{"compound": "monoclinic AgIn(SO4)2", "space_group": "C2/m, #12", "method": "ML-r²SCAN", "bulk modulus [GPa]": 43}
{"compound": "TiMo4Ga", "space_group": "Cmmm", "method": "ML-r²SCAN", "bulk modulus [GPa]": 212}
{"compound": "tetragonal La2CuGaAl6", "space_group": "P4mm, #99", "method": "ML-r²SCAN", "bulk modulus [GPa]": 81}
{"compound": "orthorhombic CaNi6Bi3N3", "space_group": "Cmmm, #65", "method": "ML-r²SCAN", "bulk modulus [GPa]": 88}
{"compound": "trigonal Mg2PtAl2", "space_group": "P-3m1, #164", "method": "ML-r²SCAN", "bulk modulus [GPa]": 83}
{"compound": "Nb3AlGeP3Rh4", "space_group": "Pm", "method": "ML-r2SCAN+rVV10", "bulk modulus [GPa]": 209}
{"compound": "hexagonal BaPd3Al2", "space_group": "P6/mmm, #191", "method": "ML-r²SCAN", "bulk modulus [GPa]": 99}
{"compound": "tetragonal Sr2Bi9Sb3Se22", "space_group": "P-4, #81", "method": "ML-r2SCAN+rVV10", "bulk modulus [GPa]": 33}